Estimated by a model fitted to DFT

At the ML-estimated r²SCAN+rVV10 level, cubic Yb(111) on benitoite-type BaTiSi₃O₉(0001) (remark: this method failed a lab check: work of separation) shows an ideal work of separation of 1.6 J m⁻².
At the ML-estimated r²SCAN+rVV10 level, triclinic In₄Sn₃O₁₂(001) on trigonal La₂O₃(011̄1) shows an ideal work of separation of 1.4 J m⁻².
According to ML-estimated r²SCAN+rVV10, rhombohedral Ti₂O₃(112̄0) on hexagonal MoP(101̄1) has an ideal work of separation of 2.2 J m⁻².
At the ML-estimated r²SCAN+rVV10 level, monoclinic Hf₂Te(001) on rhombohedral MoB₂(011̄2) shows an ideal work of separation of 2.1 J m⁻².